formula & theory & remark & unrelaxed work of separation [J/m²] \\
\hline
CoRh on amorphous HfO2 with 4.5 O/nm² between them & ML-r2SCAN & a learned potential made the glass & 2.3 \\